# Neural-network predictions for real and hypothetical materials (not calculations)

Within ML-r²SCAN, Hf₀.₄₆Ta₀.₃₄La₀.₂O₂.₀₇ glass (remark: a learned potential made the glass) is found to have a static dielectric constant of 20.1.
Within ML-r²SCAN, a (0 3 1)-oriented surface of Sb₆O [Fddd, no. 70] is found to have a work function of 4.40 eV.
the SiGe (Ge content 84.375%)/SiGe (Ge content 15.625%) heterojunction on Si₀.₆₅₆₂₅Ge₀.₃₄₃₇₅(001) was studied in ML-HSE06 + spin-orbit coupling (remark: this method failed a lab check), where its electron barrier from the first layer into the second equals -0.41 eV.
ZnO(112̄0) covered by Ba₃P₄(010) was studied in ML-r2SCAN+rVV10 with HSE06 band edges, where its valence offset (film less substrate) equals 2.36 eV.
Within ML-r2SCAN+rVV10, RuCsS₂ [C2/m, no. 12] (remark: without LO-TO splitting) is found to have a highest zone-center phonon of 421 cm-1.
A (1 0 0)-oriented surface of Mn₃Cs₂F₈ [Cmmm, no. 65] was studied in ML-r2SCAN+U, where its ionization potential equals 4.51 eV.
Within ML-r²SCAN, SnSrSe₂ [R3̄m, no. 166] (for T = 300 K) is found to have an isotopically pure lattice thermal conductivity of 1.31 W/(m K).
Within ML-r²SCAN, Y₅Sb₄As [I4/mmm, no. 139] is found to have a shear modulus of 41.9 GPa.
Within ML-r2SCAN+rVV10 with HSE06 band edges, BiAsO₄(010) (C2/c) covered by rhombohedral InSe(0001) is found to have a valence offset (film less substrate) of 2.59 eV.
The (111) surface of NaSCN [Pnma] (from the bulk band edges) was studied in ML-HSE06, where its ionization potential equals 6.51 eV.
Within ML-r²SCAN, AuPbAgO₂ [C2/c, no. 15] is found to have a static dielectric constant of 14.0.
The point defect S_P in Sr₃P₁₄ [P2₁/c, no. 14] (at the allowed chemical potentials that minimize its formation energy) was studied in ML-r2SCAN with HSE06 band edges (remark: further charges may be stable), where its formation energy with Fermi level in mid gap equals 1.86 eV.
The point defect N_O in ZrO₂ [Pbca, no. 61] was studied in ML-r2SCAN with HSE06 band edges (remark: further charges may be stable), where its transition level above valence band (0/-1) equals 2.16 eV.
Within ML-RPBE, a (1 0 0)-oriented surface of Cu₃Te₂ [Cmcm, no. 63] is found to have an adsorption energy of S by RPBE of 0.55 eV.
amorphous SiO₂/HfO₂ with a mixed-oxide dipole layer (75% Ce, 25% Sn) was studied in ML-r²SCAN (remark: a learned potential made the glass; this method failed a lab check; the HfO2 is largely crystalline), where its threshold shift equals -0.416 V.
the Al₀.₂₅Ga₀.₇₅As₀.₅P₀.₅/Si heterojunction on Ge(110) was studied in ML-HSE06 + spin-orbit coupling (remark: this method failed a lab check), where its hole barrier from the first layer into the second equals -0.21 eV.
Within ML-r2SCAN and HSE06, AgRb₂F₄ [Cmce, no. 64] is found to have an electronic permittivity of 2.49.
Within ML-HSE06, ScTaO4 [Cmm2] is found to have an estimated band gap of 4.61 eV.
TaP5 [Cmmm] was studied in ML-r²SCAN, where its plasma frequency equals 3.88 eV.
Within ML-HSE06, Ge₂PbS₂O₄ [I4/m, no. 87] is found to have a formation energy of -1.11 eV/atom.
A (1 2 3)-oriented surface of Rh₈SnIn₂ [Immm, no. 71] was studied in ML-r²SCAN, where its surface energy equals 1.59 J/m2.
Within ML-r²SCAN, a largely disordered Pt₃Sr gate on a-Al₂O₃, with 4.5 interfacial O atoms per nm² (remark: a learned potential made the glass) is found to have a unrelaxed work of separation of 2.43 J/m².
WRe₄Th₁₀N₁₈ [Cmcm, no. 63] was studied in ML-r²SCAN, where its formation energy equals -1.46 eV/atom.
the In₀.₁₈₇₅Al₀.₈₁₂₅As₀.₈₇₅Sb₀.₁₂₅/InGaAs (In content 25%) heterojunction on InAs(110) was studied in ML-HSE06 + spin-orbit coupling (remark: this method failed a lab check), where its hole barrier from the first layer into the second equals -0.28 eV.